Surrogate-model predictions for known or invented materials

crystal, symmetry, case, functional, remark, result
Ga2O3, C2/m, Cl on O's site, ML-r2SCAN with HSE06 band edges, further charges may be stable, (1+/0) charge transition level above the VBM 4.17 eV
Pd, "Cmce, orthorhombic", (100) face, ML-RPBE, -, RPBE adsorption energy of Cl -0.54 eV
CsHoTe3Zn, "Cmcm, orthorhombic", "interstitial H (H_i), at the allowed chemical potentials that minimize its formation energy", ML-r2SCAN+rVV10 with HSE06 band edges, further charges may be stable, defect formation energy at mid-gap 1.87 eV
fluorite-structured ThO2 (110)/Ta (110) interface, -, -, ML-r2SCAN+rVV10, this method failed a lab check, interfacial work of separation 1.62 J m⁻²
F7OV3, "C2221, orthorhombic", "neutral vanadium-site vacancy (v_V), V-rich", ML-r2SCAN+U, -, defect formation enthalpy ΔHf 5.50 eV
RaAu(SO4)2, C2/m, -, ML-r2SCAN meta-GGA, -, formation energy -1.60 eV per atom
As (0001)/PtS2 monolayer junction, -, -, ML-r2SCAN+rVV10, -, work of adhesion W_adh for rigid separation 0.28 J m⁻²
NaS6SbSi2, "P21, monoclinic", -, ML-r2SCAN meta-GGA, -, estimated E_gap 2.74 eV